At the ML-r²SCAN+rVV10 level, Tl(0001) on Li-ended LiAlO2(101) (γ-LiAlO2 structure) (remark: this method failed a lab check) shows an ideal work of separation (W_sep) of 0.39 J m⁻².
According to ML-r²SCAN+rVV10, Co(0001)/fluorite-structured ThO2(110) (remark: this method failed a lab check) has an ideal work of separation (W_sep) of 1.20 J m⁻².
According to ML-r²SCAN+rVV10, Be(0001)/rock salt-structured LiF(001) (remark: this method failed a lab check) has an ideal work of separation (W_sep) of 0.23 J m⁻².
According to ML-r²SCAN+rVV10, Nb(110) on HfC(001) (rock salt structure) (remark: this method failed a lab check) has an ideal work of separation (W_sep) of 3.29 J m⁻².
At the ML-r²SCAN+rVV10 level, Fe(110)/scheelite-structured CaMoO4(001) (remark: this method failed a lab check) shows an ideal work of separation (W_sep) of 1.31 J m⁻².
At the ML-r²SCAN+rVV10 level, CoAl(110)/B-terminated rhombohedral MoB2-structured MoB2(0001) (remark: this method failed a lab check) shows an ideal work of separation (W_sep) of 3.86 J m⁻².
According to ML-r²SCAN+rVV10, Sb(0001)/monazite-structured LaPO4(010) (remark: this method failed a lab check) has an ideal work of separation (W_sep) of 0.26 J m⁻².
According to ML-r²SCAN+rVV10, Al(111)/FeSi-structured RhSi(001) (remark: this method failed a lab check) has an ideal work of separation (W_sep) of 2.39 J m⁻².